Surrogate-model predictions

Within ML-estimated hybrid DFT (HSE06), Cr interstitial migration in germania (GeO2) in P3121 (α-quartz, charge state 0) is found to have a migration barrier of 0.92 eV.
Cr interstitial migration in boron nitride (BN) in F-43m (zinc-blende, charge state 0) was studied in ML-DFT (r2SCAN), where its migration barrier equals 2.07 eV.